These calculated values have been blurred a little, so none is exact

{"compound": "monoclinic hafnium(IV) oxide", "space_group": "P21/c, No. 14", "system": "(N_i + Ta_Hf) complex", "method": "approximate HSE", "remark": "Ta_Hf–N_i can rearrange into a lower defect; N_i can rearrange into a lower defect", "pairing energy (positive = bound) for Ta_Hf[+] + N_i[2+] ⇌ (Ta_Hf–N_i)[3+] [eV]": -0.47}
{"compound": "alpha-quartz GeO2", "space_group": "P3121", "system": "N on O's site next to N on O's site", "method": "approximate HSE", "charge-state transition level (0/2−) referenced to the VBM [eV]": 3.91}